Surrogate-model predictions

ML-predicted r2SCAN run on SiC (P63mc), Co(i) in charge state +1, 4H finished: long-range migration barrier = 2.22 eV